# Values estimated by a neural network for known or invented materials (not first-principles results)

ML-HSE06 with spin–orbit coupling run on In₀.₄₃₇₅Ga₀.₅₆₂₅P/In₀.₁₂₅Al₀.₈₇₅P₀.₇₅Sb₀.₂₅ heterostructure, pseudomorphic on GaAs(001) (remark: this method failed a lab check) finished: valence band offset (In₀.₄₃₇₅Ga₀.₅₆₂₅P relative to In₀.₁₂₅Al₀.₈₇₅P₀.₇₅Sb₀.₂₅) = -0.22 eV
ML-HSE06 with spin–orbit coupling run on In₀.₇₅Al₀.₂₅P/AlAs₀.₄₃₇₅Sb₀.₅₆₂₅ heterostructure, pseudomorphic on AlAs₀.₃₇₅Sb₀.₆₂₅(001) (remark: this method failed a lab check) finished: valence band offset (In₀.₇₅Al₀.₂₅P relative to AlAs₀.₄₃₇₅Sb₀.₅₆₂₅) = -0.40 eV
ML-HSE06 with spin–orbit coupling run on Ge/Al₀.₆₂₅Ga₀.₃₇₅As heterostructure, pseudomorphic on GaAs(001) (remark: this method failed a lab check) finished: valence band offset (Ge relative to Al₀.₆₂₅Ga₀.₃₇₅As) = 0.98 eV
ML-HSE06 with spin–orbit coupling run on Si0.71875Ge0.28125/Si0.125Ge0.875 on Ge0.96875Sn0.03125(001) (remark: this method failed a lab check) finished: valence band offset (Si₀.₇₁₈₇₅Ge₀.₂₈₁₂₅ relative to Si₀.₁₂₅Ge₀.₈₇₅) = -0.30 eV
ML-HSE06 with spin–orbit coupling run on Ge/InSb heterostructure, pseudomorphic on Ge(110) (remark: this method failed a lab check) finished: valence band offset (Ge relative to InSb) = -0.89 eV
ML-HSE06 with spin–orbit coupling run on In₀.₆₂₅Ga₀.₃₇₅As/In₀.₁₂₅Al₀.₆₂₅Ga₀.₂₅As₀.₄₃₇₅Sb₀.₅₆₂₅ heterostructure, pseudomorphic on GaAs(001) (remark: this method failed a lab check) finished: valence band offset (In₀.₆₂₅Ga₀.₃₇₅As relative to In₀.₁₂₅Al₀.₆₂₅Ga₀.₂₅As₀.₄₃₇₅Sb₀.₅₆₂₅) = -0.29 eV
ML-HSE06 with spin–orbit coupling run on InAs₀.₈₇₅Sb₀.₁₂₅/AlAs₀.₃₁₂₅Sb₀.₆₈₇₅ heterostructure, pseudomorphic on GaSb(110) (remark: this method failed a lab check) finished: valence band offset (InAs₀.₈₇₅Sb₀.₁₂₅ relative to AlAs₀.₃₁₂₅Sb₀.₆₈₇₅) = 0.05 eV
ML-HSE06 with spin–orbit coupling run on InAs/In₀.₀₆₂₅Al₀.₂₅Ga₀.₆₈₇₅Sb heterostructure, pseudomorphic on InAs₀.₈₇₅Sb₀.₁₂₅(001) (remark: this method failed a lab check) finished: valence band offset (InAs relative to In₀.₀₆₂₅Al₀.₂₅Ga₀.₆₈₇₅Sb) = -0.47 eV